Learned estimates of DFT results for real and hypothetical materials (not first-principles results).

Calculations on Au(111)/Li2PdO2(001) with ML-r²SCAN+rVV10 with HSE06 band edges (remark: this method failed a lab check) yield a barrier height ΦBn of 1.84 eV.